# Values estimated by a neural network for possibly hypothetical materials

crystal & space group & case & method & remark & result \\
\hline
Pd₄CuIn & C2/m & - & ML-r2SCAN & - & B/G 3.4 \\
La₂LiSb & P4/mmm & - & ML-r²SCAN+rVV10 & - & Im ε_inter at ħω = 3 eV 10 \\
Sr₄MgSn₉ & P4/m & - & ML-r²SCAN+rVV10 & - & CIE L* 84 \\
Pb₃(CO₃)₂ & C2/m & - & ML-r²SCAN+rVV10 & - & atomisation energy per atom including spin-orbit effects 4.8 eV per atom \\
MnSb3(PO4)6 & P1 & - & ML-r²SCAN+U and HSE06 & - & magnitude of the hydrostatic piezoelectric coefficient d_h 0.6 pC/N \\
Ti₂ZnBi & P4/mmm & - & ML-r2SCAN & - & Im ε_inter at ħω = 1.5 eV 25 \\
TeIr₇ & Fm3̄m & - & ML-r2SCAN & - & predicted band gap including spin-orbit coupling 0.0 eV \\
MgBeGa4S8 & P-4 & - & ML-r2SCAN & - & electron mass m* in the basal (ab) plane 0.3 m_0 \\
NiHf₂O₆ & P1̄ & - & ML-r²SCAN+U & - & ρ 8.7 g/cm^3 \\
Ca9Ti7Al2O26 & P4/mmm & - & ML-HSE06 & - & predicted band gap including spin-orbit coupling 3.4 eV \\
Hf₂Pd₂AlSb & I4̄2d & aluminum monovacancy, growth conditions giving the lowest defect formation energy & ML-r²SCAN with HSE06 band edges & further charges may be stable & E_f(q = +1, E_F = E_VBM) 3.0 eV \\
Gd₂Am₃O₆ & C2/m & - & ML-r2SCAN & - & average volume per atom 17 Å^3/atom \\